Learned estimates of DFT results for materials that may not exist (not calculations):

When the (110) face of YFe₃Al₉ intermetallic (C2/m) is calculated with ML-DFT-r2SCAN, the specific surface energy is 1.71 J m-2.